Machine-learning estimates, not calculations

* ZrO2 in P42/nmc, interstitial S with charge +2, tetragonal: estimated HSE06 hopping barrier for long-range diffusion 1.55 eV
* CaF2 in Fm-3m, Ta interstitial with charge +3, fluorite-type: estimated r2SCAN energy barrier for diffusion (excluding formation) 2.29 eV
* SiC in P63mc, substitutional Mg on the Si sublattice diffusing with a Si vacancy with charge -4, 4H: ML-predicted r2SCAN hopping barrier for long-range diffusion 3.43 eV
* silicon, interstitial In with charge 0: ML-predicted r2SCAN migration enthalpy 1.18 eV
* YF3 in Pnma, 0 state of diffusing Ge interstitials, orthorhombic: estimated r2SCAN activation energy for migration 0.63 eV
* BAs in F-43m, mobile interstitial Cr [+1], zinc-blende: ML-estimated r2SCAN kinetic barrier to long-range diffusion 1.98 eV
* wurtzite GaN, Sr interstitial in charge state +2: ML-estimated HSE06 migration barrier 1.11 eV
* rock-salt MgO, Ni atom at an interstitial site carrying total charge +1: ML-r2SCAN migration barrier 0.29 eV
* anatase TiO2, I atom at an interstitial site, q = +1: ML-r2SCAN migration barrier 1.06 eV